According to ML-r2SCAN+rVV10 with HSE06 band edges, R-3m LiCoO2(0001) on R-3m Ba3As2O8(0001) has a valence offset (film less substrate) of 1.69 eV.